# ML estimates for materials that may not exist (not simulated directly)

formula & symmetry & system & method & change in total magnetic moment [Bohr magnetons] \\
\hline
Zn$_{3}$Ti$_{3}$O & Fd-3m & neutral Ti vacancy, titanium chemical potential at its upper limit & ML-r2SCAN & 0.00 \\
TiLa$_{2}$Sr$_{2}$GeO$_{9}$ & Cc & neutral Ti vacancy, titanium chemical potential at its upper limit & ML-r2SCAN+U & 0.50 \\